Estimates for ideal, clean interfaces

D019 Ti₃Al (0001)/monoclinic Nb₂O₅ (100) interface | ML-estimated r2SCAN+rVV10 (remark: this method failed a lab check: work of separation) | work of separation 3.8 J/m²
tetragonal CuGaS₂ (103)/tetragonal Ba₂HfS₄ (001) interface | ML-estimated r2SCAN+rVV10 | work of separation 0.7 J/m²
hexagonal Sc₅Si₃ (10-10)/rhombohedral Ba₂NF (10-14) interface | ML-estimated r2SCAN+rVV10 (remark: this method failed a lab check: work of separation) | work of separation 1.5 J/m²
trigonal IrGe₄ (10-10)/orthorhombic Ba₃P₄ (010) interface | ML-estimated r2SCAN+rVV10 (remark: this method failed a lab check: work of separation) | work of separation 1.4 J/m²
cubic SrS (100)/hexagonal CuScO₂ (10-10) interface | ML-estimated r2SCAN+rVV10 | work of separation 0.5 J/m²
cubic NaBr (100)/tetragonal Ca₂ZnN₂ (001) interface | ML-estimated r2SCAN+rVV10 | work of separation 0.4 J/m²
hexagonal Ti₃Se₄ (10-10)/orthorhombic Sr₂Nb₂O₇ (010) interface | ML-estimated r2SCAN+rVV10 (remark: this method failed a lab check: work of separation) | work of separation 1.3 J/m²
orthorhombic ZrPtGe (100)/tetragonal ThOS (001) interface | ML-estimated r2SCAN+rVV10 (remark: this method failed a lab check: work of separation) | work of separation 1.9 J/m²